Estimates, from a fitted model

Columns: ML-estimated lattice constant a [Å]; ML-estimated Debye θ [K]; ML-estimated bulk modulus [GPa]
cubic KSrF₃ (Pm-3m, #221) 4.759, 336, 44
cubic Rh₃Ir (Pm-3n, #223) 3.772, 463, 290
cubic Pr₀.₇₅La₀.₂₅N (Fm-3m, #225) 6.176, 367, 130
hexagonal TiCrBi (P-62m, #189) 6.216, 244, 80
cubic Mn₃Rh₀.₉₅Ni₀.₀₅N₀.₇₅ (Pm-3m, #221) 3.913, 410, 150
cubic Cr₀.₆₆Mn₀.₃₄S (Fm-3m, #225) 5.619, 342, 73
cubic CdGa₂Hg₄S₈ (F-43m, #216) 8.73, 184, 50
tetragonal RbNa₂PS₄ (I-42m, #121) 7.42, 235, 23